Approximate values: calculated results with some random noise added.

The approximate DFT (r2SCAN) prediction for the most negative segregation energy of the W host with Au solute at T = 450 K is about -1.77 eV.
System: C in Ag at 750 K; functional: approximate DFT (r2SCAN); most negative segregation energy: -0.41 eV.
Checked the approximate DFT (r2SCAN) most negative segregation energy for the Ta host with In solute at T = 450 K and got -0.28 eV.
The entry for the Cu host with Hg solute at T = 650 K records the approximate DFT (r2SCAN) most negative segregation energy as about -0.87 eV.
